Surrogate-model predictions

Task: estimate the ML-HSE06 result for the Sn_Al substitutional defect directly beside the F interstitial in θ-Al2O3.
Answer: binding energy of the pair in charge state -2 0.07 eV

Task: estimate the estimated HSE06 result for the Y_Ga-Ga_i pair in wurtzite GaN.
Answer: binding energy (positive if they attract) (Y_Ga(0) + Ga_i(+3) → Y_Ga–Ga_i(+3)) 1 eV

Q: What does surrogate HSE06 give for the N_O-Sn_Si complex in sinoite (Si2N2O) (remark: shallow levels aren't counted)?
A: The -1/-3 level, VBM-referenced is 5.63 eV.

Q: What does surrogate HSE06 give for B on C's site next to interstitial Na in 4H-SiC (remark: shallow levels aren't counted)?
A: The +1/0 ionization level above the VBM is 0.21 eV.

Task: estimate the estimated HSE06 result for the Fe-on-Hf substitution in the first coordination shell of one Sr atom in place of a host Hf atom in monoclinic HfO2 (remark: shallow levels aren't counted).
Answer: transition level above valence band (0/-1) 1 eV

Task: estimate the ML-HSE06 result for a Te atom occupying an O lattice site neighboring vanadium at an interstitial site in β-Ga2O3.
Answer: binding energy (> 0 is attractive) for neutral defects 0.37 eV

Q: What does surrogate HSE06 give for Ta in place of one Zr atom beside Nb on the Zr site in monoclinic ZrO2 (P21/c) (remark: shallow levels aren't counted)?
A: The thermodynamic charge transition level (+1/0) from the valence band is 4.23 eV.

Task: estimate the ML-estimated HSE06 result for a nearest-neighbor pair of an extra, interstitial nickel atom and a Ge_Al substitution in wurtzite AlN (remark: shallow levels aren't counted).
Answer: energy of the +1/-1 transition above the valence band top 4.47 eV

Task: estimate the ML-predicted HSE06 result for the B_Zn-Mn_i complex in wurtzite ZnO.
Answer: energy released by the reaction B_Zn(+1) + Mn_i(+3) → B_Zn–Mn_i(+4) -0.3 eV

Q: What does ML-estimated HSE06 give for the first-neighbour pair formed by the N_O substitutional defect and As substituting for O in zircon-type HfSiO4?
A: The binding energy (positive if they attract) (Fermi level at the conduction band's bottom) is -0.26 eV.

Q: What does ML-estimated HSE06 give for a Co interstitial beside a Lu atom occupying a Sc site in bixbyite Sc2O3?
A: The energy released by the reaction Lu_Sc(0) + Co_i(+3) → Lu_Sc–Co_i(+3) is 0.06 eV.

Task: estimate the surrogate HSE06 result for I on O's site next to interstitial Be in HfZrO4 (Pc) (an ordered alloy).
Answer: binding energy of the neutral pair 0.69 eV

Q: What does surrogate HSE06 give for the first-neighbour pair formed by one Cl atom in an interstitial position and one Cr atom in an interstitial position in silicon (remark: shallow levels aren't counted)?
A: The +1/0 ionization level above the VBM is 0.99 eV.

Task: estimate the estimated HSE06 result for Ta in place of one Si atom beside substitutional B on the Si sublattice in β-Si3N4 (P63/m).
Answer: binding energy (positive if they attract) (B_Si(0) + Ta_Si(+1) → B_Si–Ta_Si(+1)) 0.32 eV

Task: estimate the estimated HSE06 result for a complex of substitutional Cu on the Si site and Lu occupying one Si site at nearest-neighbour separation in quartz (SiO2) (P3221).
Answer: binding energy for Cu_Si(-3) + Lu_Si(-1) → Cu_Si–Lu_Si(-4) -1.71 eV

Q: What does ML-HSE06 give for Y at an In site beside a Na atom occupying a Ga site in InGaZnO4 (P2/m) (an ordered alloy) (remark: shallow levels aren't counted)?
A: The ε(0/-1) above the valence band maximum is 0.8 eV.